Surrogate-model predictions

Sc5Si3 (0001) [P63/mcm]/arsenic (0001) [R-3m] interface
functional: ML-estimated r2SCAN+rVV10
work of interfacial separation: 2.2 J m⁻²

copper indium oxide (11-20) [R-3m]/gallium nitride (110) [F-43m] interface
functional: ML-estimated r2SCAN+rVV10
work of interfacial separation: 1.4 J m⁻²

titanium monoboride (101) [Pnma]/gallium (001) [Cmce] interface
functional: ML-estimated r2SCAN+rVV10
work of interfacial separation: 3.6 J m⁻²

lutetium nitride (100) [Fm-3m]/lead bromide (100) [Pnma] interface
functional: ML-estimated r2SCAN+rVV10
work of interfacial separation: 0.5 J m⁻²

silver (111) [Fm-3m]/LaNi2 (111) [Fd-3m] interface
functional: ML-estimated r2SCAN+rVV10
work of interfacial separation: 2.1 J m⁻²

Pm-3m Fe4N(111) on P63/mmc BaNiO3(10-10)
functional: ML-estimated r2SCAN+rVV10
remark: this method failed a lab check: work of separation
work of interfacial separation: 1.6 J m⁻²

R-3m KLaO2(0001) on Pna21 ZnCl2(010)
functional: ML-estimated r2SCAN+rVV10
work of interfacial separation: 0.3 J m⁻²

tungsten carbide (10-11) [P-6m2]/diyttrium carbide (0001) [R-3m] interface
functional: ML-estimated r2SCAN+rVV10
work of interfacial separation: 2.8 J m⁻²

Nb6C5 (110) [C2/m]/Ag2BaSnSe4 (010) [I222] interface
functional: ML-estimated r2SCAN+rVV10
remark: this method failed a lab check: work of separation
work of interfacial separation: 2.1 J m⁻²

CuPd (110)/Ru-terminated ruthenium monosilicide (111)
functional: ML-estimated r2SCAN+rVV10
remark: this method has passed no lab check, and failed one on pairs that react
work of separation (WoS): 3.3 J m⁻²

zirconium dodecaboride (100) [Fm-3m]/ruthenium diarsenide (010) [Pnnm] interface
functional: ML-estimated r2SCAN+rVV10
remark: this method failed a lab check: work of separation
work of interfacial separation: 2.4 J m⁻²

gold(III) oxide (010) [Fdd2]/boron phosphide (110) [F-43m] interface
functional: ML-estimated r2SCAN+rVV10
work of interfacial separation: 3 J m⁻²